Learned estimates of DFT results for materials that may not exist (not calculations)

With ML-DFT-HSE06, we obtain for a (10-14)-oriented NaTi(CN<sub>2</sub>)<sub>2</sub> surface [R-3m] (from the bulk band edges) a valence band maximum below the vacuum level of 5.04 eV.
Calculations on amorphous Zr<sub>x</sub>Hf<sub>1−x</sub>O<sub>2</sub> (x = 0.6) in contact with 1L-WS<sub>2</sub> with ML-r2SCAN with hybrid band edges (remark: a learned potential made the glass; this method failed a lab check) yield a conduction band offset (Zr<sub>0.6</sub>Hf<sub>0.4</sub>O<sub>2</sub> relative to WS<sub>2</sub>) of 1.57 eV.
Calculations on a neutral nitrogen vacancy defect (VN) in Nb<sub>4</sub>P<sub>3</sub>N [R3m] (N-rich conditions) with ML-DFT-r2SCAN yield an E<sub>f</sub> of 2.64 eV.
Calculations on LaScPd<sub>2</sub>Bi<sub>2</sub> [R3m] with ML-DFT-PBEsol yield an estimated band gap E<sub>g</sub> of 0.00 eV.
With an ML model of the study of adsorption in HSE06 (starting from r2SCAN's structures), we obtain for a (150)-oriented Fe<sub>2</sub>Ni<sub>3</sub>Al surface [Cmcm] an OH adsorption energy (HSE06) of -0.72 eV.
Calculations on Fm-3m LiI(100) on Fd-3m C(111) with ML-r2SCAN+rVV10 with HSE06 band edges yield a valence band offset ΔE<sub>v</sub> (positive if lower in C) of -0.16 eV.
Calculations on Ta<sub>2</sub>O<sub>5</sub>–HfO<sub>2</sub>–SiO<sub>2</sub> glass (22 mol% Ta<sub>2</sub>O<sub>5</sub>, 41.5 mol% HfO<sub>2</sub>, 36.6 mol% SiO<sub>2</sub>) with ML-r2SCAN with HSE06's shift (remark: a learned potential made the glass; this method failed a lab check) yield an estimated Tauc gap energy E<sub>T</sub> of 5.07 eV.
With ML-r2SCAN+rVV10, we obtain for HfSiSe [Immm] a shear elastic modulus of 73 GPa.
Calculations on a (100)-oriented ErMoF<sub>6</sub> surface [Fm-3m] (from the bulk band edges) with ML-DFT-HSE06 (remark: 4f levels left out) yield a valence band maximum below the vacuum level of 7.77 eV.
Calculations on a Pd(100) contact on CaMg<sub>2</sub>Sb<sub>2</sub>(0001) with ML-r2SCAN+rVV10 with HSE06 band edges (remark: this method failed a lab check) yield an n-type Schottky barrier height of 0.62 eV.
With ML-DFT-r2SCAN, we obtain for the (10-1) surface of BaZnV2O7 [P21/c] (from the bulk band edges) a valence band maximum below the vacuum level of 7.47 eV.
With ML-DFT-r2SCAN, we obtain for Zn<sub>5</sub>Al<sub>3</sub> [R-3m] a ħω_p of 9.89 eV.
With ML-DFT-PBEsol, we obtain for a (021)-oriented NiSi<sub>2</sub> surface [Cmcm] a vacuum work function of 4.85 eV.
With ML-DFT-r2SCAN, we obtain for SrLi<sub>8</sub>Be<sub>5</sub>P<sub>2</sub>N<sub>10</sub> [Fdd2] an electronic contribution to the dielectric constant from r2SCAN of 4.33.
With ML-DFT-r2SCAN, we obtain for Ir<sub>2</sub>ZnSi [Cmcm] a ħω_p of 5.37 eV.
With ML-r2SCAN+rVV10 with HSE06 band edges, we obtain for Al on Si's site in Na2SiO2(OH)2·4H2O [P-1] (remark: further charges may be stable) an E(−/0) - E<sub>VBM</sub> of 2.26 eV.